However they are worded, all statements below give machine-learned estimates of the named method's results, not calculations or measurements. Some random noise has been added.

Within the surrogate r2SCAN approximation, the dopant segregation energy (best interface site relative to the semiconductor interior, negative if the interface is preferred) for TaAl3 on Si(001) with boron at a site normally held by Si at the interface (remark: an idealized interface) takes the value -0.6 eV.
The surrogate r2SCAN number for the segregation energy (final minus initial energy as the dopant leaves the semiconductor interior for the best interface site) of interstitial nitrogen at the buried interface of Hf (hcp)-covered Ge(110) (remark: an idealized interface) is about -3.1 eV.
Estimated segregation energy for substitutional nitrogen on the Ge site at the interface between MgGa2 and Ge(001) (remark: an idealized interface) (surrogate r2SCAN): -3.1 eV.
Surrogate r2SCAN puts the segregation energy per atom (most stable interface position minus a position inside the semiconductor) for interstitial sulfur at the Si(001) face beneath a layer of a-SiO1.22N0.52 (remark: an idealized interface; a learned potential made the glass) at -1.78 eV.
Q: What is the surrogate r2SCAN bulk-to-interface segregation energy for a substitutional tellurium atom placed at the Ti3Sb-on-SiGe(001) interface (remark: an idealized interface)? A: -2.59 eV.
Note on titanium at an interstitial site at the buried interface of LaH2-covered Si(111) (remark: an idealized interface): bulk-to-interface transfer energy (dopant energy at the best interface site minus that in the semiconductor) with surrogate r2SCAN is 0.0 eV.
For interstitial sulfur at the plane of contact between Fe and Ge(110) (remark: an idealized interface), surrogate r2SCAN gives the segregation energy (best interface site versus semiconductor bulk, negative values favour pile-up) as about -3.4 eV.
System: zirconium at an interstitial site at the Ge(001) face beneath a layer of a-HfO2 (remark: an idealized interface; a learned potential made the glass); functional: surrogate r2SCAN; minimum segregation energy (interface minus semiconductor interior, at the most favourable site): about -5.0 eV.
